Machine-learning estimates, not calculations

compound	space group	system	method	remark	result
bixbyite Y2O3	-	tin incorporated on the yttrium sublattice adjacent to tin incorporated on the yttrium sublattice	surrogate DFT-HSE06	shallow levels aren't counted	transition level ε(2-/3-) measured from the VBM 5.58 eV
InP	-	phosphorus antisite on the indium site adjacent to scandium incorporated on the indium sublattice	ML-DFT-HSE06	-	binding energy of the complex (> 0 is attractive) for P_In[+] + Sc_In[0] → (P_In–Sc_In)[+] 0.09 eV
AlAs	-	fluorine incorporated on the arsenic sublattice adjacent to silicon incorporated on the aluminum sublattice	surrogate DFT-HSE06	-	binding energy of the complex (> 0 is attractive) for neutral pair from neutral constituents 1.24 eV
GaAs	-	chlorine incorporated on the arsenic sublattice adjacent to silicon incorporated on the arsenic sublattice	ML-predicted DFT-HSE06	-	binding energy of the complex (> 0 is attractive) for Cl_As[0] + Si_As[-] → (Cl_As–Si_As)[-] 0.17 eV
hafnon (HfSiO4)	-	aluminum incorporated on the hafnium sublattice adjacent to magnesium incorporated on the hafnium sublattice	estimated DFT-HSE06	-	binding energy of the complex (> 0 is attractive) for Al_Hf[-] + Mg_Hf[2-] → (Al_Hf–Mg_Hf)[3-] -0.54 eV
α-quartz GeO2	P3121	sulfur incorporated on the oxygen sublattice adjacent to vanadium in an interstitial position	surrogate DFT-HSE06	shallow levels aren't counted	transition level ε(+/0) measured from the VBM 4.52 eV
2H-MoS2	-	arsenic incorporated on the sulfur sublattice adjacent to phosphorus incorporated on the sulfur sublattice	ML-estimated DFT-HSE06	-	binding energy of the complex (> 0 is attractive) for As_S[-] + P_S[-] → (As_S–P_S)[2-] -0.25 eV
HfO2	Pca21	B on Hf's site next to W on Hf's site	estimated DFT-HSE06	-	binding energy of the complex (> 0 is attractive) for B_Hf[-] + W_Hf[2+] → (B_Hf–W_Hf)[+] 1.06 eV
Ga2O3	C2/m	As_i migration, β-phase, q=-1	surrogate DFT-r2SCAN	-	migration barrier 0.46 eV
α-SnO	P4/nmm	carbon incorporated on the oxygen sublattice adjacent to yttrium incorporated on the tin sublattice	surrogate DFT-HSE06	shallow levels aren't counted	transition level ε(2+/+) measured from the VBM 0.06 eV
hexagonal La2O3	P-3m1	Ge on La's site next to Sn on La's site	ML-DFT-HSE06	shallow levels aren't counted	transition level ε(4-/6-) measured from the VBM 5.14 eV
SiO2	P3221	As_i migration, α-quartz, q=0	surrogate DFT-r2SCAN	-	migration barrier 0.76 eV
monoclinic ZrO2	P21/c	Li on Zr's site next to Li on Zr's site	surrogate DFT-HSE06	shallow levels aren't counted	transition level ε(2-/4-) measured from the VBM 2.09 eV
zinc-blende CdTe	F-43m	C on Te's site next to C on Te's site	ML-DFT-HSE06	-	binding energy of the complex (> 0 is attractive) for C_Te[2-] + C_Te[0] → (C_Te–C_Te)[2-] 0.24 eV
2H-WSe2	-	nitrogen incorporated on the selenium sublattice adjacent to sodium incorporated on the tungsten sublattice	surrogate DFT-HSE06	shallow levels aren't counted	transition level ε(0/-) measured from the VBM 0.47 eV
α-Al2O3	-	manganese incorporated on the aluminum sublattice adjacent to titanium incorporated on the aluminum sublattice	ML-predicted DFT-HSE06	-	binding energy of the complex (> 0 is attractive) for Mn_Al[2-] + Ti_Al[-] → (Mn_Al–Ti_Al)[3-] -0.45 eV
Si2N2O	Cmc21	Fe on Si's site next to Sn on Si's site	ML-predicted DFT-HSE06	-	binding energy of the complex (> 0 is attractive) for neutral pair from neutral constituents 0.21 eV
SiC	P63mc	Cu_i migration, 4H, q=-1	estimated DFT-r2SCAN	-	migration barrier 1.43 eV
ZrSiO4	I41/amd	chromium in an interstitial position adjacent to manganese in an interstitial position	ML-estimated DFT-HSE06	shallow levels aren't counted	transition level ε(+/0) measured from the VBM 4.65 eV
GaN	-	nitrogen monovacancy adjacent to potassium in an interstitial position	ML-predicted DFT-HSE06	-	binding energy of the complex (> 0 is attractive) for V_N[-] + K_i[+] → (V_N–K_i)[0] 1.34 eV
Ge	-	zinc on a lattice site adjacent to oxygen in an interstitial position	estimated DFT-HSE06	-	binding energy of the complex (> 0 is attractive) for Zn_Ge[2-] + O_i[0] → (Zn_Ge–O_i)[2-] 0.03 eV
cubic BAs	F-43m	fluorine incorporated on the arsenic sublattice adjacent to a boron monovacancy	surrogate DFT-HSE06	-	binding energy of the complex (> 0 is attractive) for F_As[+] + V_B[0] → (F_As–V_B)[+] 2.69 eV
GaP	-	silver incorporated on the gallium sublattice adjacent to silicon incorporated on the gallium sublattice	surrogate DFT-HSE06	shallow levels aren't counted	transition level ε(0/-) measured down from the CBM 1.68 eV
beta-Si3N4	-	beryllium incorporated on the silicon sublattice adjacent to scandium incorporated on the silicon sublattice	ML-estimated DFT-HSE06	shallow levels aren't counted	transition level ε(0/-) measured from the VBM 0.87 eV
hexagonal BN	-	fluorine in an interstitial position adjacent to sodium in an interstitial position	ML-estimated DFT-HSE06	-	binding energy of the complex (> 0 is attractive) for neutral pair from neutral constituents 5.9 eV
CoSi2	Fm-3m	Cr migration by the vacancy mechanism, fluorite-type, on Si's site, paired with a vacancy of Si	ML-predicted DFT-r2SCAN	-	migration barrier 1.87 eV
AlN	-	manganese incorporated on the aluminum sublattice adjacent to zinc incorporated on the aluminum sublattice	ML-estimated DFT-HSE06	shallow levels aren't counted	transition level ε(-/2-) measured from the VBM 3.01 eV
Si	-	silver on a lattice site adjacent to zinc on a lattice site	ML-predicted DFT-HSE06	-	binding energy of the complex (> 0 is attractive) for Ag_Si[0] + Zn_Si[-] → (Ag_Si–Zn_Si)[-] 1.69 eV
InGaZnO4	P2/m	iron incorporated on the zinc sublattice adjacent to hydrogen in an interstitial position, an ordered alloy	ML-estimated DFT-HSE06	-	binding energy of the complex (> 0 is attractive) for p-type limit, EF = Ev -0.4 eV
cubic In2O3	-	tungsten incorporated on the indium sublattice adjacent to a native indium interstitial	surrogate DFT-HSE06	-	binding energy of the complex (> 0 is attractive) for W_In[3+] + In_i[+] → (W_In–In_i)[4+] -0.89 eV
ZnO	-	boron incorporated on the zinc sublattice adjacent to lithium in an interstitial position	ML-DFT-HSE06	-	binding energy of the complex (> 0 is attractive) for B_Zn[+] + Li_i[+] → (B_Zn–Li_i)[2+] -0.22 eV
cubic Sc2O3	Ia-3	carbon in an interstitial position adjacent to carbon in an interstitial position	ML-predicted DFT-HSE06	-	binding energy of the complex (> 0 is attractive) for C_i[2-] + C_i[2-] → (C_i–C_i)[4-] -0.04 eV